Output of a DFT surrogate (not calculations):

monoclinic ScCsTeSe [P2$_1$/m]
functional: ML-r2SCAN and r2SCAN+rVV10
high-frequency relative permittivity: 6.40

platinum in tungsten at 700 K
functional: ML-r2SCAN
segregation free energy at grain boundaries (ΔF$_{seg}$): -1.73 eV

trigonal ZnBa$_3$Sb$_2$O$_9$ [P-3m1], vacancy on the zinc sublattice (VZn)
functional: ML-HSE06
remark: further charges may be stable
donor level (+1/0) above E$_v$: 0.70 eV

film of crystalline NiOsN$_2$ on a-Al$_2$O$_3$
functional: ML-r2SCAN
remark: a learned potential made the glass; this method failed a lab check
WF_eff: 4.49 eV